Rough figures, taken from calculations and perturbed at random.

With exchange and correlation described by approximate r²SCAN (VASP, relaxed), the segregation energy from the bulk for In substituting for Si in atomic plane 2 of the interface between amorphous Ni0.50(Si,Ge)0.50 and Si0.5Ge0.5 (site 2, coordinated by 2 Ge and 2 Si, sample 1) is -0.58 eV.
Approximate HSE06 hybrid DFT puts the transition level above valence band (0/-1) for C-site F paired with Si-site Ti in 4H-SiC at about 2.45 eV.
For a system consisting of In on Hf's site next to Y on Hf's site in monoclinic HfO2 (P21/c) (remark: the host may rearrange around In_Hf–Y_Hf(0)), the approximate HSE06 hybrid DFT binding energy (positive if they attract) (between neutral defects) is 1.18 eV.
This section concerns P diffusing interstitially in β-Ga2O3 (+5 charge state) (remark: In r2SCAN a form with the displaced host atom further from the guest, or the host further rearranged, lies up to 0.2 eV below the lowest compact form), whose migration barrier (along [0 1 0]) in approximate r2SCAN meta-GGA is about 2.32 eV.
Approximate r²SCAN+rVV10 with HSE06 band edges hole barrier from the lower sheet into the upper for a bilayer with HfNCl on top of MoS2 (remark: this method failed a lab check: barrier for holes): about 1.29 eV.
Within approximate r2SCAN meta-GGA, the free energy of segregation to grain boundaries for Re in hcp Co at 500 K comes to -0.26 eV.
The approximate r2SCAN meta-GGA data give the segregation energy at the deepest site for Cl in the Pt matrix (T = 450 K) as about -1.55 eV.
The approximate r2SCAN meta-GGA number for the migration barrier (in all three dimensions) of Ag diffusing interstitially in rhombohedral LiTaO3 (+1 charge state) is 2.0 eV.
What does approximate r²SCAN+rVV10 give for the work of separation of P-3m1 CaMg2Bi2(0001) on P-3m1 CaCd2P2(0001)? 0.7 J/m².
The approximate r2SCAN meta-GGA data give the unrelaxed work of separation for crystalline AlW/a-ZrO2 (remark: a learned potential made the glass) as 2.9 J/m².
The approximate r²SCAN (Ansatz, on VASP's structure) functional places the segregation energy from the bulk for As at film void site 1 (neighbors Ti ×1, Ge ×3, Si ×4) in a-Ti0.50(Si,Ge)0.50/Si0.5Ge0.5 contact stack sample #14 at 1.5 eV.
What does approximate r²SCAN (VASP, relaxed, force limit: 0.015, k points: 4, spin orbit: False) give for the shift of the electron barrier of Sb for Si in plane 3 (site 1, with 4 Si as neighbours) at a contact of amorphous Ti0.50Si0.50 on Si, sample 17? about -0.39 eV.
